Estimated by a model fitted to DFT

CdTe, diffusing Sn interstitials in charge state +2, zinc-blende by surrogate HSE06 → migration enthalpy 0.93 eV
rhombohedral LaAlO3, 1NN complex of one Na atom in place of a host La atom with a single Sc atom replacing La by ML-predicted HSE06 (remark: shallow levels aren't counted) → CBM-referenced depth of ε(+1/0) 5 eV
alpha-Al2O3 (R-3c), Li_Al substitution next to a titanium atom occupying an aluminum site by estimated HSE06 → charge-conserving binding energy for Li_Al(+1) + Ti_Al(+1) → Li_Al–Ti_Al(+2) -0.01 eV
ZnSe (F-43m), +1 state of Ru on interstitial sites, zinc-blende by ML-HSE06 → migration barrier 0.64 eV
rutile TiO2, Be on Ti's site next to Nb on Ti's site by ML-estimated HSE06 → binding energy (positive if they attract) (Be_Ti(-2) + Nb_Ti(+1) → Be_Ti–Nb_Ti(-1)) 0.21 eV
bulk 2H-MoS2, Mo vacancy paired with a Fe interstitial by ML-estimated HSE06 → binding energy of the pair in charge state 0 2.44 eV
ZB InP, complex of an Y_In substitution and a Li atom at an interstitial site by ML-HSE06 → neutral binding energy 0.06 eV
Ge-I, La on Ge's site next to Mg on Ge's site by estimated HSE06 → neutral complex dissociation energy 1.63 eV
wurtzite GaN, first-neighbour pair formed by the F-on-N substitution and P at a site normally held by Ga by surrogate HSE06 → pair binding energy at total charge +4 -1.99 eV
bixbyite Y2O3, Ba on Y's site next to Zr on Y's site by estimated HSE06 (remark: shallow levels aren't counted) → transition level below conduction band (+2/+1) 5.34 eV
diamond (C), Na_i interstitial beside an extra, interstitial C atom by estimated HSE06 → neutral binding energy 4.29 eV
InGaZnO4 (P2/m), Ca at a Zn site paired with a N atom occupying an O site, an ordered alloy by ML-estimated HSE06 (remark: shallow levels aren't counted) → transition level above valence band (+2/0) 1.06 eV
α-quartz SiO2 (P3221), sulfur in place of one oxygen atom paired with substitutional antimony on the silicon sublattice by surrogate HSE06 → binding energy of the +4 complex -0.46 eV
MgO (Fm-3m), N_O-Se_O pair by ML-estimated HSE06 → binding energy (positive if they attract) (N_O(0) + Se_O(+1) → N_O–Se_O(+1)) 1.16 eV
silicon, nearest-neighbor pair of a Na atom at an interstitial site and Pd substituting for Si by ML-predicted HSE06 → stabilization energy of the pair in Pd_Si(-1) + Na_i(+1) + e⁻ → Pd_Si–Na_i(-1) 0.78 eV
ZrSiO4 (I41/amd), Al_Si-K_i pair by estimated HSE06 (remark: shallow levels aren't counted) → transition level above valence band (+1/0) 0.38 eV